Neural-network predictions for known or invented materials (not simulated directly).

## Ti6Si7As in P4_2/nmc, No. 137, neutral missing titanium atom (v(Ti)), Ti-rich conditions
ML-r2SCAN results
E_form: 3.13 eV

## SnAlAu11 in C2/m, No. 12
ML-r2SCAN results
ΔHf: -0.05 eV per atom

## film of rhombohedral Ni3C(01-12) on tetragonal NaMgAs(101)
ML-r²SCAN+rVV10 with HSE06 band edges results
remark: this method failed a lab check
n-SBH: 0.56 eV

## CaSrSe2 in P6_3/mmc, No. 194
ML-r²SCAN+rVV10 results
effective mass of electrons: 0.45 m_0

## interface between W3Pd and amorphous HfSiO4
ML-r2SCAN results
remark: a learned potential made the glass
W_sep (unrelaxed): 1.25 J m⁻²

## non-crystalline Si0.83La0.17OxNy (N/(N+O) = 0.3)
ML-r2SCAN results
remark: a learned potential made the glass
predicted Eg including tail states: 3.40 eV

## interface between amorphous Al0.8Tm0.2O1.09N0.27 and GaN
ML-r²SCAN with hybrid band edges results
remark: a learned potential made the glass; this method failed a lab check; 4f levels left out
band offset CBM(Al0.8Tm0.2O1.09N0.27) − CBM(GaN): 1.92 eV

## ML arsenene on a Pd(100) electrode
ML-r²SCAN+rVV10 results
Wad (unrelaxed): 2.19 J m⁻²